Rough figures, taken from calculations and perturbed at random.

With exchange and correlation described by approximate r²SCAN, the minimum segregation energy for Ni with Pt in solid solution (550 K) is -0.8 eV.
Turning to H in Rh at 750 K, the approximate r²SCAN minimum segregation energy amounts to about -0.55 eV.
For Sb in Ag at 600 K, the minimum segregation energy at the approximate r²SCAN level of theory is -0.4 eV.
Checked the approximate r²SCAN minimum segregation energy for P dissolved in Co (hcp) at 800 K and got about -0.2 eV.
If you need the minimum segregation energy for Ag with Ga in solid solution (900 K), approximate r²SCAN gives about -0.21 eV.
The entry for Mo with K in solid solution (400 K) records the approximate r²SCAN minimum segregation energy as -2.5 eV.
We report the approximate r²SCAN minimum segregation energy for Pd with B in solid solution (450 K) as about -0.57 eV.
Based on approximate r²SCAN, the minimum segregation energy for Zn in Rh at 450 K is estimated at -0.25 eV.
Estimated minimum segregation energy for Ni with Al in solid solution (650 K) (approximate r²SCAN): about -0.3 eV.
Entry for Au with Si in solid solution (750 K): approximate r²SCAN minimum segregation energy = -1.3 eV.
The short answer is that the approximate r²SCAN minimum segregation energy for Cu with vanadium in solid solution (450 K) is -0.5 eV.
Going by approximate r²SCAN, the minimum segregation energy for Co with F in solid solution (700 K) should be -1.7 eV.
System: Co with Re in solid solution (450 K); functional: approximate r²SCAN; minimum segregation energy: -0.62 eV.
